Formula & Theory & Remark & Work of separation per unit area [J/m2] \\
\hline
α-Mg3Sb2(10-11)/rock-salt NaH(100) & ML-r2SCAN+rVV10 & this method failed a lab check & 0.5 \\
Hf2InN(0001) (P63/mmc)/hexagonal Tb(0001), fit 3 & ML-r2SCAN+rVV10 & this method failed a lab check & 3.2 \\
orthorhombic Li2PdO2(001)/cubic CsPbCl3(100) & ML-r2SCAN+rVV10 & this method failed a lab check & 0.6 \\
fcc Al(100)/cubic C(100) & ML-r2SCAN+rVV10 & this method failed a lab check & 4.4 \\
cubic ZnS(100)/cubic BaSnO3(100) & ML-r2SCAN+rVV10 & this method failed a lab check & 1.3 \\
Immm Ti3B4(001) on I4/mmm K2MgH4(001) & ML-r2SCAN+rVV10 & this method failed a lab check & 0.5 \\
monoclinic LaVO4(011)/monoclinic YTaO4(001), fit 2 & ML-r2SCAN+rVV10 & this method failed a lab check & 1.2 \\
rhombohedral Bi(0001)/cubic BP(111)A, fit 3 & ML-r2SCAN+rVV10 & this method failed a lab check & 1.0 \\
I-42d CuPN2(101) on P-1 Zn2V2O7(100) & ML-r2SCAN+rVV10 & this method failed a lab check & 1.3 \\
P63/mmc Ti(0001) on Cmc21 Si2N2O(010) & ML-r2SCAN+rVV10 & this method failed a lab check & 3.7 \\
Pm-3m NiAl(110) on Pnma SrCO3(001) & ML-r2SCAN+rVV10 & this method failed a lab check & 0.6 \\
I41/amd HfSiO4(100) on P42/mnm TaO2(100) & ML-r2SCAN+rVV10 & this method failed a lab check & 1.8 \\